ML estimates for known or invented materials (not simulated directly)

We ran an ML model of a dielectric-dependent hybrid + SOC on the YAl0.5Sc0.5O3/LaGaO3 heterojunction on SrTiO3(001) (remark: this method failed a lab check) and found that its VBM of YAl0.5Sc0.5O3 relative to LaGaO3 is -0.03 eV.
We ran ML-HSE06 with spin-orbit coupling where it matters, over all directions on In2SeSnS4 [I-42m] and found that its me* is 0.216 m_0.